Neural-network predictions for possibly hypothetical materials:

We ran ML-r²SCAN+rVV10 with HSE06 band edges on C2/m TaSb2(10-1) on Fm-3m K2Te(111) (remark: this method failed a lab check) and found that its Schottky barrier height for electrons is 2.11 eV.

When Rh(111) (Fm-3m)/La₂O₂S(01-11) (P-3m1) is calculated with ML-r²SCAN+rVV10 with HSE06 band edges (remark: this method failed a lab check), the Schottky barrier height for electrons is 1.79 eV.

We ran ML-r²SCAN+rVV10 with HSE06 band edges on P63/mmc Cr2AlC(0001) on P6222 CrSi2(10-10) (remark: this method failed a lab check) and found that its Schottky barrier height for electrons is 1.13 eV.

We ran ML-r²SCAN+rVV10 with HSE06 band edges on Au(111) (Fm-3m)/BaTiO₃(110) (P4mm) (remark: this method failed a lab check) and found that its Schottky barrier height for electrons is 0.51 eV.

When Ag(111) (Fm-3m)/SrTiO₃(110) (Pm-3m) is calculated with ML-r²SCAN+rVV10 with HSE06 band edges (remark: this method failed a lab check), the Schottky barrier height for electrons is 0.22 eV.

When Im-3m Cr(110) on Fm-3m CaTe(100) is calculated with ML-r²SCAN+rVV10 with HSE06 band edges (remark: this method failed a lab check), the Schottky barrier height for electrons is 0.20 eV.

We ran ML-r²SCAN+rVV10 with HSE06 band edges on TiN(100) (Fm-3m)/AlInN₂(100) (Pmc2₁) [wurtzite (11-20)] (remark: this method failed a lab check) and found that its Schottky barrier height for electrons is 0.41 eV.

When YGa₂(0001) (P6/mmm)/Ge(111) (Fd-3m) is calculated with ML-r²SCAN+rVV10 with HSE06 band edges (remark: this method failed a lab check), the Schottky barrier height for electrons is 0.48 eV.